Estimates, from a fitted model

# ML-estimated lattice constant a [ångströms]; ML-estimated formation enthalpy [eV/atom]
CsGdSe4 (P4/nbm, No. 125), 6.94 -1.33
Tb4Ga12Ru (Im-3m), 8.82 -0.59
Cr3W3N (Fd-3m, No. 227), 10.53 -0.14
Sm2Mn2O7 (Fd-3m, No. 227), 9.82 -2.89
Sr0.0034Ce0.1666Co4Sb11.64 (Im-3, No. 204), 9.53 -0.19
Ca2TbCo9 (R-3m), 5.928 -0.10
Sr6ZnGaN2 (Pm-3m, No. 221), 6.298 -0.53
NbPt (Pm-3m), 2.942 -0.61